Output of a DFT surrogate for materials that may not exist:

ML-HSE gives the (010) surface of Lu2P4S13 (C2221) (from the bulk band edges) an ionisation energy of 7.1 eV.

ML-HSE predicts that CaGeN2 (120) (Pna21) (from the bulk band edges) has an ionisation energy of 4.8 eV.